# Predictions of a model fitted to DFT for materials that may not exist (not calculations)

Task: estimate the ML-r²SCAN and r²SCAN+rVV10 result for monoclinic radium calcium selenide RaCa5Se6 (C2/m, no. 12).
Answer: static dielectric constant 12.2

Q: What does ML-r²SCAN+rVV10 give for the A15 niobium (211) surface?
A: The surface energy is 2.59 J/m^2.

Q: What does ML-r2SCAN give for BaZnGe (P63/mmc)?
A: The modulus of elasticity in shear is 33.8 GPa.

Q: What does ML-r²SCAN+U give for triclinic CaCrC2O6 (P-1, no. 2)?
A: The modulus of elasticity in shear is 36.5 GPa.

Q: What does ML-HSE06+SOC give for InGaAs (68.75% In)/GaAsSb (93.75% Sb) on InP(001) (remark: this method failed a lab check)?
A: The valence band offset ΔE_v (positive if lower in the second layer) is -0.74 eV.

Task: estimate the ML-r2SCAN result for the (201) surface of YGa6Al5 (Cmmm).
Answer: surface energy 0.71 J/m^2

Q: What does ML-r²SCAN with HSE06 band edges give for the germanium(100)/tantalum monoboride interface (remark: this method failed a lab check)?
A: The Schottky barrier to the conduction band is 0.61 eV.

Task: estimate the ML-r²SCAN+rVV10 result for orthorhombic Hg4SiSe6 (C222, no. 21).
Answer: hole effective mass m_h* 0.85 m0